ML-r2SCAN gives Ti3Zr in Cmcm (remark: probably metallic, and in good metals electrons carry most of the heat) a κ_min of 0.91 W/(m·K). ML-r2SCAN gives YCuIn in P-62m (remark: probably metallic, and in good metals electrons carry most of the heat) a κ_min of 0.703 W/(m·K). ML-r2SCAN predicts that Ba₂Ga₃Si₄Sn in #115 (remark: probably metallic, and in good metals electrons carry most of the heat) has a κ_min of 0.669 W/(m·K). ML-r2SCAN gives Zr₄AlMn₅ intermetallic in #123 (remark: probably metallic, and in good metals electrons carry most of the heat) a κ_min of 0.85 W/(m·K). ML-r²SCAN+U gives the cesium titanium fluoride CsTi₃F₉ in #12 a κ_min of 0.93 W/(m·K). ML-r2SCAN gives Zn₅CoPt₁₂ intermetallic in #193 (remark: probably metallic, and in good metals electrons carry most of the heat) a κ_min of 0.777 W/(m·K). ML-r2SCAN predicts that Mg₄Al₃Ga₂ intermetallic in #12 (remark: probably metallic, and in good metals electrons carry most of the heat) has a κ_min of 0.86 W/(m·K). ML-r2SCAN predicts that SrBAs₂Rh₆ in #129 (remark: probably metallic, and in good metals electrons carry most of the heat) has a κ_min of 0.94 W/(m·K).